ML-r2SCAN meta-GGA predicts that Sr3HfTi2O9 (space group P-3m1) has an electronic dielectric constant of 5.05.

ML-r2SCAN+rVV10 gives trigonal AlPO4(0001) on a rock-salt MgO(100) substrate, lattice match 2 (remark: this method failed a lab check) a work of separation of 1.55 J m-2.

ML-r2SCAN+rVV10 with HSE06 band edges predicts that ML GaS contacted by Pt(100) (remark: this method failed a lab check) has an electron barrier height of 1.11 eV.

ML-HSE06 + spin-orbit coupling gives GeSn (12.5% Sn)/SiGe (43.75% Ge), (110) orientation, at the in-plane lattice constant of Si (remark: this method failed a lab check) a conduction-band offset (second layer minus the first layer) of 0.22 eV.

an ML model of a learned potential predicts that amorphous Se61Ge23Si10Ga6 has a specific mass of 4.09 g/cm³.

ML-r2SCAN meta-GGA predicts that NaVO2(SO4) (space group P4/mbm) has a hole effective mass of 5.5 m0.

ML-HSE06 hybrid DFT predicts that CaSnGe3O9 (space group P-6c2) has a predicted Eg of 4.78 eV.

ML-r2SCAN+rVV10 with HSE06 band edges gives cubic Mg3NF3(100) covered by InSe(0001) (P63/mmc) a valence-band offset (film minus the substrate) of 0.48 eV.

ML-HSE06 hybrid DFT gives BaCr2PbO6 (space group I-42m) an electronic dielectric constant of 5.51.

ML-r2SCAN meta-GGA predicts that amorphous Si50Mg41V5La4 oxide (remark: a learned potential made the glass) has an energy of formation (E_form) of -2.95 eV/atom.

ML-r2SCAN meta-GGA predicts that MgSiDy (space group P4/nmm) has a B0 of 71 GPa.

ML-r2SCAN+rVV10 predicts that RuAl(110) deposited on zircon-type ZrSiO4(101) (remark: this method failed a lab check) has a work of separation of 1.40 J m-2.